Values estimated by a neural network for possibly hypothetical materials (not simulated directly):

## Nd₂Ru₃Zn in R3̄m
ML-r2SCAN meta-GGA results
remark: 4f moments left out
modulus of the electron spin polarization P(EF): 10 %

## Ce₄V₂SnSb₄N₂ in Cmmm
ML-r2SCAN+rVV10 results
modulus of the electron spin polarization P(EF): 8 %